Rough figures, taken from calculations and perturbed at random

approximate hybrid DFT (HSE06) gives the (Sc$_\text{Hf}$ + F$_\text{O}$) complex in monoclinic HfO$_2$ an association energy ((F$_\text{O}$-Sc$_\text{Hf}$) (q = 0) formed from F$_\text{O}$ (q = +1) + Sc$_\text{Hf}$ (q = -1), energy released on pairing) of 0.82 eV.

approximate hybrid DFT (HSE06) predicts that the (V$_\text{Zr}$ + Ti$_\text{Zr}$) complex in monoclinic ZrO$_2$ in P2$_1$/c, monoclinic (remark: some electrons of Ti_Zr–v_Zr(-5) may be the host's own; Ti_Zr–v_Zr(-5) may not be converged; Ti_Zr–v_Zr can rearrange into a lower defect; v_Zr can rearrange into a lower defect) has an association energy ((Ti$_\text{Zr}$-V$_\text{Zr}$) (q = -5) formed from Ti$_\text{Zr}$ (q = -1) + V$_\text{Zr}$ (q = -4), energy released on pairing) of -0.19 eV.

approximate hybrid DFT (HSE06) gives the (S$_\text{C}$ + C$_\text{Si}$) complex in 4H-SiC (remark: C_Si–S_C can rearrange into a lower defect) an association energy (neutral pair from neutral constituents, energy released on pairing) of 2.32 eV.

approximate hybrid DFT (HSE06) gives B on Si's site next to interstitial Mn in diamond cubic Si in Fd-3m an association energy ((B$_\text{Si}$-Mn$_\text{i}$) (q = +1) formed from B$_\text{Si}$ (q = -1) + Mn$_\text{i}$ (q = +2), energy released on pairing) of 0.8 eV.